Estimates for ideal, clean interfaces

Fm-3m Al(100) on I4/mmm ZrAl3(001) was studied in ML-r2SCAN+rVV10, where its work of separation per unit area equals 2.9 J/m2.
Within ML-r2SCAN+rVV10, hexagonal magnesium(0001) with a D022 NbGa3(112) overlayer is found to have a work of separation per unit area of 2.01 J/m2.